Rough figures, taken from calculations and perturbed at random.

With exchange and correlation described by approximate DFT-r2SCAN, the 3D migration energy E_m (upper bound) for diffusion of interstitial Ti in β-Ga2O3 (+2 charge state) (remark: In r2SCAN a form with the displaced host atom further from the guest, or the host further rearranged, lies up to 0.2 eV below the lowest compact form; In r2SCAN, at the highest saddle, a mostly filled level lies 0.21 eV above the host's conduction edge, so with that method's gap the defect may not hold this charge there; The program warned of excitonic_instability at the lowest form or on the highest hop, so an electronic state may not be the lowest; At the highest saddle the closed shell isn't the lowest electronic state) is 2.2 eV.
According to approximate DFT-r2SCAN, the 3D migration energy E_m (upper bound) for diffusion of interstitial Co in orthorhombic YF3 (neutral, unpaired electrons: 1) equals about 0.79 eV.
For diffusion of interstitial Ti in wurtzite ZnO (+4 charge state) (remark: In r2SCAN a form with the displaced host atom further from the guest, or the host further rearranged, lies up to 0.5 eV below the lowest compact form), approximate DFT-r2SCAN gives the 3D migration energy E_m (upper bound) as 1.3 eV.
Using approximate DFT-r2SCAN, we find that the 3D migration energy E_m (upper bound) for Na migration by the interstitial mechanism in SiC (P63mc, 4H, charge +1) is 3.37 eV.
Evaluating the 3D migration energy E_m (upper bound) for In migration by the interstitial mechanism in LaAlO3 (R-3c, rhombohedral, charge +1) (remark: r2SCAN's barrier changed by -0.31 eV from the smaller supercell to the larger, so it may not be converged in the cell's size) with approximate DFT-r2SCAN gives about 0.8 eV.
Question: For diffusion of interstitial Sb in ordered ferroelectric HfZrO4 (-1 charge state) (remark: In r2SCAN a form with the displaced host atom further from the guest, or the host further rearranged, lies up to 0.4 eV below the lowest compact form), what is the upper bound to the energy barrier for 2D migration in the (0 1 0) plane in approximate DFT-r2SCAN? Answer: about 1.12 eV.
The approximate DFT-r2SCAN functional places the 3D migration energy E_m (upper bound) for Sn migration by the interstitial mechanism in HfO2 (P21/c, monoclinic, charge 0) at about 2.3 eV.
According to approximate DFT-r2SCAN, the 3D migration energy E_m (upper bound) for V_{Ga}-mediated Si_{Ga} diffusion in β-Ga2O3 (-2 charge state) (remark: r2SCAN's barrier changed by +0.40 eV from the smaller supercell to the larger, so it may not be converged in the cell's size) equals about 3.0 eV.
If you need the 3D migration energy E_m (upper bound) for diffusion of interstitial C in orthorhombic YF3 (+4 charge state), approximate DFT-r2SCAN gives 2.38 eV.
For the 3D migration energy E_m (upper bound) for diffusion of interstitial C in α-quartz GeO2 (neutral), the approximate DFT-r2SCAN value is about 2.51 eV.
The approximate DFT-r2SCAN prediction for the upper bound to the energy barrier for 2D migration in the (1 0 0) plane of Be migration by the interstitial mechanism in Si2N2O (Cmc21, orthorhombic, charge +2) is about 2.03 eV.
Note on diffusion of interstitial Br in orthorhombic YF3 (+1 charge state): 3D migration energy E_m (upper bound) with approximate DFT-r2SCAN is about 1.6 eV.
The table lists the approximate DFT-r2SCAN 3D migration energy E_m (upper bound) for Y migration by the vacancy mechanism in Al2O3 (C2/m, θ-phase, on Al's site, paired with a vacancy of Al, charge -3) as 3.73 eV.
The table lists the approximate DFT-r2SCAN upper bound to the energy barrier for 2D migration in the (0 0 1) plane for V_{Al}-mediated Ca_{Al} diffusion in θ-Al2O3 (-4 charge state) (remark: r2SCAN's barrier changed by +0.33 eV from the smaller supercell to the larger, so it may not be converged in the cell's size) as about 3.01 eV.
The approximate DFT-r2SCAN value of the 3D migration energy E_m (upper bound) for Y migration by the vacancy mechanism in Al2O3 (C2/m, θ-phase, on Al's site, paired with a vacancy of Al, charge -3) is about 3.25 eV.
According to approximate DFT-r2SCAN, the 3D migration energy E_m (upper bound) for Pd migration by the interstitial mechanism in GeO2 (P3121, α-quartz, charge +2) equals about 1.2 eV.
Result for diffusion of interstitial Sb in ordered ferroelectric HfZrO4 (-1 charge state) (remark: In r2SCAN a form with the displaced host atom further from the guest, or the host further rearranged, lies up to 0.4 eV below the lowest compact form), approximate DFT-r2SCAN level, 3D migration energy E_m (upper bound): 2.9 eV.
With the approximate DFT-r2SCAN functional, the 3D migration energy E_m (upper bound) for N migration by the vacancy mechanism in La2O3 (P-3m1, hexagonal, on O's site, paired with a vacancy of O, charge -1) (remark: At the highest saddle the closed shell isn't the lowest electronic state) works out to 1.9 eV.
